Output of a DFT surrogate for possibly hypothetical materials.

The (011) surface of InSbS4 (P2/m) was studied in ML-r2SCAN+rVV10, where its estimated forbidden gap width at the crystal surface equals 0.4 eV.

Within ML-DFT-r2SCAN, ScNiSiN (P4/nmm) (remark: probably metallic, and in good metals electrons carry most of the heat) is found to have a minimum lattice thermal conductivity κ_min of 1.7 W/(m K).